Estimates, from a fitted model

# ML-estimated formation enthalpy [eV/atom]; ML-estimated melting point [kelvin]; ML-estimated room-temperature thermal conductivity [W/m·K]; ML-estimated highest optical phonon frequency [cm⁻¹]
EuZr₂ (space group Imma) -0.06, 1425, 8, 174
BaEu₃BeF₁₀ -4.06, 1349, 1.8, 565
Rh₂Se₃ -0.46, 1376, 4.0, 276
LiP2 (space group P6/mmm) -0.48, 1025, 3.6, 551
HReO₄ -1.43, 507, 2.6, 1888
RbCoO₂ -1.47, 1419, 5.2, 698
NdLi (space group Pm3̄m) -0.01, 880, 20, 228
FeSeO3 -1.21, 1024, 3.1, 823